# Properties predicted by machine learning for possibly hypothetical materials (not first-principles results)

When Cu2MgSnSeS3 (Cm) is calculated with ML-r2SCAN, the lattice contribution to the thermal conductivity at room temperature (directional average, single isotope per element, r2SCAN + BTE) is 5.6 W/(m K).
When hexagonal Er3CuSnS7 (P63) is calculated with ML-r2SCAN, the lattice contribution to the thermal conductivity at room temperature (directional average, single isotope per element, r2SCAN + BTE) is 1.13 W/(m K).
When triclinic Cs4Rb4In5Sn5Hg (P1) is calculated with ML-r2SCAN+rVV10, the lattice contribution to the thermal conductivity at room temperature (directional average, single isotope per element, r2SCAN + BTE) is 0.240 W/(m K).
We ran ML-r2SCAN+rVV10 on orthorhombic Cd14SnSe16 (Cmm2) (temperature: 300 K) and found that its κ_L (isotopically pure) is 2.13 W/(m K).
We ran ML-r2SCAN+rVV10 on Na4CdGe2Se6 (C2) and found that its lattice contribution to the thermal conductivity at room temperature (directional average, single isotope per element, r2SCAN + BTE) is 0.82 W/(m K).
When rhombohedral SmOF is calculated with ML-r2SCAN, the lattice contribution to the thermal conductivity at room temperature (directional average, single isotope per element, r2SCAN + BTE) is 7.6 W/(m K).
We ran ML-r2SCAN on SrSn3O4 (P-62c) and found that its lattice contribution to the thermal conductivity at room temperature (directional average, single isotope per element, r2SCAN + BTE) is 3.8 W/(m K).
We ran ML-r2SCAN on Cs5LiSc3AlCl6F12 (P1) (temperature: 300) and found that its lattice contribution to the thermal conductivity at room temperature (directional average, single isotope per element, r2SCAN + BTE) is 0.54 W/(m K).